ML estimates (not simulated directly):

According to ML-HSE, La3NdO6 in R-3 has an electronic part of the relative permittivity (ε_el) of 3.73.

At the ML-r²SCAN level, NaTl4In5Se10 in I4/mcm shows an ε_∞ (r2SCAN) of 8.3.

At the ML-r²SCAN level, Sr5MgS6 in C2/m shows an electronic part of the relative permittivity (ε_el) of 4.49.

At the ML-r²SCAN level, Y6Al12ZnS28 in P21 shows an electronic part of the relative permittivity (ε_el) of 5.19.

At the ML-HSE06, on the structure from r²SCAN+rVV10 level, CaErZrBi2PS10 in P21/c shows a HSE06 electronic dielectric constant of 6.81.

At the ML-r²SCAN and r²SCAN+rVV10 level, antifluorite sodium telluride shows an electronic part of the relative permittivity (ε_el) of 3.89.

At the ML-HSE level, ZnGa4NiO8 in Pc shows an electronic part of the relative permittivity (ε_el) of 3.78.

At the ML-HSE level, Ag5AsSe4 in Cmc21 shows an electronic part of the relative permittivity (ε_el) of 9.1.

According to ML-HSE, BaSrAl4O8 in Imm2 has an electronic part of the relative permittivity (ε_el) of 2.81.

According to ML-r²SCAN, BaSrIn2Se5 in Pbca has an ε_∞ (r2SCAN) of 6.22.

At the ML-r²SCAN level, lanthanum gallate in Pnma shows an electronic part of the relative permittivity (ε_el) of 4.58.

According to ML-HSE, Ag2HgSiTeS3 in Cm has an electronic part of the relative permittivity (ε_el) of 7.07.